AgNiAl2 in P-1 | ML-DFT (r2SCAN) | B/G 2.30
Mg2In2Se4O in P-3m1 | ML-r²SCAN+rVV10 | B/G 2.31
SrMg4Mn in Pmma | ML-DFT (r2SCAN) | B/G 1.58
Zn4TeSe2S in I-42m | ML-DFT (r2SCAN) | B/G 2.10
YRh2Zn in P4/mmm | ML-DFT (r2SCAN) | B/G 2.63
Sc3AsN in Pnma | ML-DFT (r2SCAN) | B/G 1.50
Y3SrMg in C2/m | ML-DFT (r2SCAN) | B/G 1.76
MgInGa2 in P4/mmm | ML-DFT (r2SCAN) | B/G 3.91
Rh3Au4 in P4/m | ML-DFT (r2SCAN) | B/G 3.85
TiTaCu2Rh2Zn2 in P-4m2 | ML-DFT (r2SCAN) | B/G 4.38
SmAu4Al8 in I4/mmm | ML-DFT (r2SCAN) | B/G 1.99
SrMg5P4 in P-3m1 | ML-r²SCAN+rVV10 | B/G 1.78
RuPd5Al4 in P4/mmm | ML-DFT (r2SCAN) | B/G 2.52
KInS2 in R-3m | ML-DFT (r2SCAN) | B/G 1.77
C17H17N3Zn in C2/c | ML-r²SCAN+rVV10 | B/G 2.66
Ti4Fe15Si8B8Rh5 in I-42m | ML-DFT (r2SCAN) | B/G 1.74